ML-r2SCAN gives amorphous ZrO₂ with a crystalline Cr₃AlN₄ overlayer (remark: a learned potential made the glass) a unrelaxed work of separation of 2.30 J/m².